These calculated values have been blurred a little, so none is exact

The Al_Hf-Si_Hf complex in polar orthorhombic HfO2 was studied in approximate HSE06 (remark: the host may rearrange around Al_Hf–Si_Hf(+1); the host may rearrange around Al_Hf–Si_Hf(+2)), where its transition level above valence band (+2/+1) equals 0.65 eV.
A Cl_C substitution in 3C-SiC was studied in approximate HSE06, where its transition level for +2/+1 relative to the VBM equals 1.73 eV.